| compound | symmetry | case | theory | E$_{vac}$ − E$_{VBM}$ [eV] |
|---|---|---|---|---|
| Mg$_{2}$ScNbO$_{6}$(010) slab | #14 | from the bulk band edges | ML-HSE06 | 8.11 |
| Ba$_{3}$Ta$_{2}$O$_{8}$(10$\bar{1}$1) slab | #166 | from the bulk band edges | ML-r2SCAN | 4.91 |
| CsRbTe | P-62m | (10-10) surface, from the bulk band edges | ML-HSE06 | 3.32 |
| La$_{2}$BiTeIrS$_{3}$(0001) slab | #164 | from the bulk band edges | ML-r²SCAN+rVV10 | 5.38 |